Estimates, from a fitted model

# ML-estimated band gap [eV]; ML-estimated θ_D [K]; ML-estimated relative permittivity; ML-estimated Young's modulus [GPa]
Cu₁.₆₈Ni₀.₃₂O 2.35, 211, 7.8, 35.9
EuHfS₃ 1.22, 273, 26.0, 95
Fe₀.₉Co₀.₁S 0.61, 332, 20.1, 94
CoMn₁.₉₆Zn₀.₀₄O₄ [No. 141] 1.88, 498, 11.4, 153
Cu₂Ga₂S₅ 1.96, 319, 9.6, 79
Fe₁.₂Ho₀.₈Mo₄O₁₅ 2.26, 352, 10.5, 76
Eu₂Ge₂CuS₆O 1.96, 262, 11.1, 64
AgYGeSe₄ 1.73, 206, 13.3, 51
SrMnGe₂Te₆ 0.62, 166, 16.1, 34.0
B₀.₉₉Br₀.₀₁N 6.09, 1564, 6.2, 600
Al₁.₀₅Cu₁.₃Se₁.₇ 2.53, 277, 9.2, 75
Bi₂Te₂.₆₁S₀.₃₉ 0.24, 164, 109, 48.6
Cs10Zn4Ge4S17 3.42, 170, 7.4, 23.8
EuSe₀.₀₄Bi₁.₉₆ClO₄ 2.16, 257, 19.5, 88
K₂NaEuBr₆ [No. 225] 2.56, 146, 6.6, 20.0
CaZrO₀.₂₇Se₂.₇₃ 1.50, 259, 35.4, 79
Sc₀.₃Ga₀.₇FeO₃ 2.17, 587, 18.8, 217
Cs₃SrMnN₃ 0.78, 158, 12.3, 29.0
Al₀.₇In₀.₃N 3.69, 661, 9.9, 253
NaBa₂Sb₂ 0.83, 176, 15.9, 40.4
KSmSiS4 3.44, 239, 10.9, 38.6
NaSnO2 2.62, 370, 10.8, 98
Ge₀.₀₁O₂Si₀.₉₉ 8.63, 578, 4.49, 91
MoCr0.5W0.5Se4 1.23, 250, 14.1, 81
V7Ag3O19 [P63/m] 1.88, 359, 19.3, 82
Zn₀.₄Ba₀.₆NO₄ 4.21, 280, 6.7, 42.5
NaKReBr₉ 1.64, 111, 6.7, 12.0
Sn₀.₁Pb₀.₉Se₀.₈₆S₀.₁₄ 0.17, 175, 255, 66
CoF₆GdK 4.66, 328, 7.8, 65
YbLi(AsS₃)₂ 1.60, 239, 12.3, 42.0
SrMgSF 2.76, 368, 10.9, 89
K₁.₂CdSe₂Cu₀.₈ 1.86, 200, 10.8, 42.4